Machine-learning estimates, not calculations

- monoclinic ZrO2 [P21/c], S on O's site next to interstitial vanadium (V, which isn't a vacancy): surrogate HSE06 hybrid DFT association energy (positive if bound) for neutral defects 0.41 eV
- alpha-SnO [P4/nmm], complex of In at the Sn position and S at the O position: estimated HSE06 hybrid DFT association energy (positive if bound) for In(Sn)[−1] + S(O)[0] + h⁺ → (In(Sn)-S(O))[0] 0.25 eV
- alpha-quartz SiO2, complex of Be at the Si position and Cu in an interstitial position: ML-predicted HSE06 hybrid DFT association energy (positive if bound) for neutral defects 7.4 eV
- AlN, complex of H in an interstitial position and a N self-interstitial: ML-HSE06 hybrid DFT association energy (positive if bound) for H(i)[+1] + N(i)[+1] → (H(i)-N(i))[+2] -0.21 eV
- HfO2 [Pca21], Be on Hf's site next to P on O's site: ML-estimated HSE06 hybrid DFT association energy (positive if bound) for Fermi energy at the conduction band edge 0.38 eV
- 4H-SiC [P6_3mc], complex of Se at the Si position and Sn at the C position: surrogate HSE06 hybrid DFT association energy (positive if bound) for Fermi energy at mid-gap 0.64 eV
- CuAu-I ordered InGaAs2 [P-4m2], C on As's site next to interstitial K, an ordered alloy: surrogate HSE06 hybrid DFT association energy (positive if bound) for C(As)[−1] + K(i)[+1] → (C(As)-K(i))[0] 0.36 eV
- GaN, complex of F at the N position and a N self-interstitial: estimated HSE06 hybrid DFT association energy (positive if bound) for F(N)[+2] + N(i)[0] → (F(N)-N(i))[+2] 0.75 eV